Estimates, from a fitted model

Table. ML-estimated band gap [eV].
Na3NdSb2 0.75
CuAsPt0.2Pd0.8S2 0.8
WS1.51Se0.49 2.0
As2Cs2Ge 1.3
Gd3AlO6 6.0
Fe2B1.94Sr0.06O5 3.5
CrIr2O12Pb6 1.3
NaNb0.2Ta0.8O3 3.7
Br3H9N3Tl 3.4
C6H3OSe1.6Te0.4 1.8
AsS0.99Se0.01 2.3
Cd0.99Cu0.01S 2.4
K1.7Rb0.3Te3 1.0
Dy0.75Er0.25In3S6 1.4
InMo2O4 1.2
As4In2O16Sr3 3.8
Al2Cl3Dy3Li2O7 6.3
F-43m Eu0.9432Mn0.0568Te 2.1
TlBi0.92As0.08Te2 0.13
R3 CsZnN3O6 3.2
Ba0.9Eu0.1TiO3 3.2
Ag2Se4Te 1.2
Mg0.6Sn0.4O 2.7
Cl4CsH4I 5.8
BaO8P2Pt 2.5
CoGe3Li2S8 2.4
Ca2O8P2Sr 7.4
BErO8Sb2 3.5
AsCoLa2O6 1.7
I4/mmm La2Fe0.08Mn1.92Se2O3 1.4
PRhTe3 0.61
KYTe3S8 1.7